Provenance: each value below was estimated by a machine-learned model emulating the named method, and none was calculated or measured. Some random noise has been added.

The table lists the ML-estimated r2SCAN work of separation for Nb(110)/orthorhombic perovskite-type LaScO3(010) with 12.2 C atoms per square nanometre between film and substrate (remark: not checked against measurements) as about 2.0 J/m2.
The ML-estimated r2SCAN+rVV10 value of the interfacial work of separation for Bi(0001)/HfSi2(111) (C49 structure) with 9.6e14 atoms/cm² of H between film and substrate (remark: this method has passed no lab check, and failed one on pairs that react) is 0.4 J/m².
For a layer of Pb(111) on a substrate of B-ended aluminium diboride-type VB2(0001) with O at 1.14 monolayer coverage sandwiched between them (remark: this method has passed no lab check, and failed one on pairs that react), the relaxed work of separation (cost per unit area of detaching the film, with the impurity on the more favourable face) expected from ML-estimated r2SCAN+rVV10 is 1.4 J/m².
ML-estimated r2SCAN+rVV10 predicts the relaxed work of separation for TaN-ended TaN(11-21) (ε-TaN structure) coated with Sb(0001), with an amount of Cl equivalent to 2.00 ML at the boundary (remark: this method has passed no lab check, and failed one on pairs that react) to be 0.7 J/m².
ML-estimated r2SCAN relaxed work of adhesion for the Cu(111)/Al-ended Nb2AlC(0001) (211 MAX structure) interface after the addition of O at a dose of 6.7e14 cm^-2 (remark: not checked against measurements): about 1.7 J/m2.
With ML-estimated r2SCAN, the impurity-modified work of separation for the Tl(0001)/aluminium diboride-type MgB2(10-11) interface after the addition of 4.9 atoms/nm² of Mn (remark: not checked against measurements) is 1.81 J/m2.
